| Formula | Symmetry | Functional | Intrinsic resistivity at 300 K [μΩ-cm] |
|---|---|---|---|
| MgPd2Sb | I4/mmm | ML-DFT (r2SCAN) | 26.7 |
| Rb2Ag17 | Fmmm | ML-DFT (r2SCAN) | 8.3 |
| MgSn2As2 | R-3m | ML-DFT (r2SCAN) | 59 |
| SrSn2P2 | I4/mmm | ML-PBEsol with spin–orbit coupling | 42.6 |
| BaAl3ZnAg3 | P-4m2 | ML-DFT (r2SCAN) | 20.0 |
| ZnTi4N5 | I4/m | ML-DFT (PBEsol) | 30.2 |
| Ti2InN | P63/mmc | ML-DFT (PBEsol) | 28.9 |
| La2ZnO3 | Immm | ML-DFT (r2SCAN) | 46.0 |
| AgPd2 | Pnma | ML-DFT (r2SCAN) | 7.5 |
| AlCu4SnTe7 | P312 | ML-PBEsol with spin–orbit coupling | 66 |
| MnNi2BiAl2 | Cmmm | ML-DFT (r2SCAN) | 25.6 |
| CoSe2 | P3m1 | ML-DFT (PBEsol) | 39.1 |
| YRhSi | Pnma | ML-DFT (r2SCAN) | 51 |
| Nb3Pd | Pm-3n | ML-DFT (PBEsol) | 127 |
| BaRuZn2Ga | P4/mmm | ML-DFT (r2SCAN) | 32.4 |
| Ir3Sn | Pm-3n | ML-PBEsol with spin–orbit coupling | 63 |
| Hf2TiB4Bi | C2 | ML-DFT (r2SCAN) | 19.6 |
| PdSbSe | P213 | ML-PBEsol with spin–orbit coupling | 41.3 |
| TiPd2 | I4/mmm | ML-DFT (PBEsol) | 17.9 |
| Mg3Ni | Pm-3n | ML-DFT (r2SCAN) | 14.7 |
| YNiCu4 | P-6m2 | ML-DFT (r2SCAN) | 11.7 |
| Pd5Se8 | F-43m | ML-DFT (r2SCAN) | 96 |
| La2Pt7Al3 | P2/m | ML-DFT (r2SCAN) | 25.8 |
| Ba6NiPt2 | C2/m | ML-DFT (r2SCAN) | 39.8 |